# Machine-learning estimates for known or invented materials (not first-principles results)

When monoclinic YK2SbSe4 (#10) is calculated with ML-r2SCAN+rVV10, the effective mass of a hole (m*h) is 0.72 m_e. We ran ML-DFT (r2SCAN) on tetragonal CsO (#139) and found that its effective mass of a hole (m*h) is 3.02 m_e.